Task: estimate the ML-r²SCAN result for ScAlSbO6 in P-31c.
Answer: resistivity–mean free path product along the best axis 30.3 ×10⁻¹⁶ Ω m²

Q: What does ML-r²SCAN give for RhPt12Al3 in P4/mmm?
A: The resistivity–mean free path product along the best axis is 9.8 ×10⁻¹⁶ Ω m².